Compound, Symmetry, Case, Method, Remark, Result
As2S3, P21/c, "As and S on each other's sites, charge: 0", ML-r2SCAN+rVV10, -, swap energy ΔE_swap for two nearby atoms 1.8 eV
RbGe3As3, #62, arsenic-site carbon (C_As), ML-r2SCAN+rVV10 with HSE06 band edges, further charges may be stable, (-1/0) acceptor level above the valence band 0.1 eV
MgK2I4, #11, -, ML-DFT (r2SCAN), -, enthalpy of formation -1.5 eV per atom
niobium carbide (100)–bismuth selenide monolayer interface, -, -, ML-r2SCAN+rVV10 with HSE06 band edges, this method failed a lab check, n-type SBH -0.9 eV